According to ML-RPBE, the (101) facet of Th2InN [P4/nmm] has an adsorption energy of CO by RPBE of -1.67 eV.
At the ML-r2SCAN+rVV10 level, the ZrN (001) (rock salt structure)/CuAu (101) interface (remark: this method failed a lab check) shows a work of separation of 2.35 J/m².
At the ML-r2SCAN level, the (100) facet of perovskite SmGaO3 shows a surface energy of 1.44 J/m2.
At the ML-HSE06 level, Cu6ZnAl2 [C2/c] shows an estimated band gap of 0.00 eV.
At the ML-r2SCAN on a learned potential's paths level, migration of the germanium vacancy in NbGe [Cmcm] (path: the easiest) shows a migration barrier of 0.53 eV.
According to ML-r2SCAN+rVV10, Pm-3m ScAl3(111) on Pn-3m Cu2O(111) (remark: this method failed a lab check) has a work of separation of 2.65 J/m².
According to ML-r2SCAN+rVV10, Sr4MgSnTe2Se [P4/nmm] has an estimated band gap of 0.00 eV.
At the ML-HSE06 with spin–orbit coupling level, AlAs/Al0.1875Ga0.8125As0.75Sb0.25 (substrate: In0.125Al0.875As(001)) (remark: this method failed a lab check) shows an electron barrier from the first layer into the second of 0.03 eV.
According to ML-r2SCAN, Ac3ZrCdCu [C2/m] has a plasma frequency of 2.48 eV.
According to ML-r2SCAN+rVV10, C12H23BrO3 [P-1] has an electron effective mass of 5.2 m_e.
At the ML-HSE06 with spin–orbit coupling level, InAlP (37.5% In)/GaAs (substrate: InP(001)) (remark: this method failed a lab check) shows a hole barrier from the first layer into the second of -0.72 eV.
At the ML-r2SCAN+rVV10 level, TaTe2 (20-1) [C2/m]/HgF2 (111) [Fm-3m] (remark: this method failed a lab check) shows a work of separation of 0.54 J/m².
According to ML-r2SCAN+rVV10, amorphous 30.7Ga2O3-42.5SnO2-21.3In2O3-5.5Y2O3 (mol%) (remark: a learned potential made the glass) has a density of 6.15 g/cm³.
At the ML-r2SCAN level, the (111) facet of Cr2CoAl [F-43m] shows a surface energy of 2.64 J/m2.
According to ML-r2SCAN, FePd4Ir4 [I4/mmm] has a formation energy of 0.03 eV/atom.
According to an ML model of a dielectric-dependent hybrid with spin–orbit coupling, β-Al0.25In0.25Ga1.5O3/β-Al1.5Ga0.5O3 on β-Ga2O3(001) (remark: this method failed a lab check) has an electron barrier from the first layer into the second of 1.25 eV.
At the ML-r2SCAN+rVV10 level, two-layer ZnI2 (bulk space group 164) (remark: this method failed a lab check) shows a work of separation of 0.189 J/m².
At the ML-r2SCAN level, the (010) surface of CaCoSi [Pnma] shows a surface energy of 1.21 J/m2.
At the ML-r2SCAN level, YScSi4CN6 [P63mc] shows a bulk modulus of 211 GPa.
At the ML model of the study of a defect (r2SCAN, against HSE06's band edges) level, silicon-site copper (CuSi) in silicon carbide (SiC) [P3m1] (remark: further charges may be stable) shows a defect's formation energy in mid-gap, under the growth that favours it of 4.76 eV.
At the ML-r2SCAN level, Hf5Co6Al [Immm] shows a plasma frequency of 3.18 eV.
According to ML-r2SCAN, a neutral N vacancy in InTa3N6 [P-1] (N-rich) has a formation energy of 1.78 eV.
At the ML-HSE06 with spin–orbit coupling level, AlGaSb (25% Al)/InSb (substrate: GaSb(001)) (remark: this method failed a lab check) shows an electron barrier from the first layer into the second of -0.35 eV.
According to ML-HSE06, KNbGe2O7 [P4bm] has an electronic permittivity of 3.13.
According to ML-r2SCAN, Ti2VRu3 [Pmma] has a formation energy of -0.62 eV/atom.
At the ML-r2SCAN, from the Fermi surface level, Ca13Ti4Zn2In3Ag [P4/nmm] shows a mean plasma frequency of 1.54 eV.
At the ML-r2SCAN0 level, Ba2ZnSi2O7 [P-42_1m] shows an electronic permittivity of 2.74.
According to ML-r2SCAN, MgIn2SiN4 [Pna2_1] has a hole mass of 1.68 m_e.
At the ML model of a dielectric-dependent hybrid with spin–orbit coupling level, NaTa0.5Sb0.5O3/LaAl0.25Sc0.75O3 (substrate: SrTiO3(001)) (remark: this method failed a lab check) shows an electron barrier from the first layer into the second of 1.60 eV.
According to ML-r2SCAN+rVV10 with HSE06 band edges, PtCoO2 (0001) [R-3m]/ZnSe (110) [F-43m] (remark: this method failed a lab check) has an electron barrier of 0.63 eV.
According to ML-r2SCAN and r2SCAN+rVV10, MgIn2Te3Se [P1] has an electronic permittivity of 7.17.
At the ML-r2SCAN and r2SCAN+rVV10 level, Ag6Sn2Ge6W3S20 [P-42m] shows a static dielectric constant of 8.7.